Within ML-r2SCAN, Hf7S12 (P-1, #2) is found to have a bulk modulus (K) of 60 GPa. Within ML-r²SCAN+rVV10, La4ScSe5 (R-3m, #166) is found to have a bulk modulus (K) of 78 GPa. Within ML-r2SCAN, Ta2NbMoAs4 (Amm2) is found to have a bulk modulus (K) of 177 GPa. Within ML-r2SCAN, Ti2Co2Sn (P4/mbm) is found to have a bulk modulus (K) of 147 GPa. Within ML-r²SCAN+rVV10, PtSeO (R-3m, #166) is found to have a bulk modulus (K) of 39 GPa. Within ML-r2SCAN, YHf2Ir3 (P4/mmm) is found to have a bulk modulus (K) of 177 GPa. Mg8NiGa2 (C2/m) was studied in ML-r2SCAN, where its bulk modulus (K) equals 49 GPa. La6Gd3Ga2Sn3Pt9 (P2/m) was studied in ML-r2SCAN, where its bulk modulus (K) equals 93 GPa. Within ML-r2SCAN, La3YCo2 (C2/m, #12) is found to have a bulk modulus (K) of 29 GPa. MnSn4Al (Amm2) was studied in ML-r2SCAN, where its bulk modulus (K) equals 52 GPa. Within ML-r²SCAN+rVV10, Bi6S5 (C2/m) is found to have a bulk modulus (K) of 36 GPa. Zn2AlPN4 (P-1, #2) was studied in ML-r2SCAN, where its bulk modulus (K) equals 201 GPa. La2Pd4CuTa3 (P-4m2) was studied in ML-r2SCAN, where its bulk modulus (K) equals 126 GPa. Ba2In6CuSi (R-3m) was studied in ML-r2SCAN, where its bulk modulus (K) equals 45 GPa. Within ML-r2SCAN, Ir4Rh (I4/m, #87) is found to have a bulk modulus (K) of 329 GPa. RuV6O15 (P1, #1) was studied in ML-r²SCAN+U, where its bulk modulus (K) equals 102 GPa.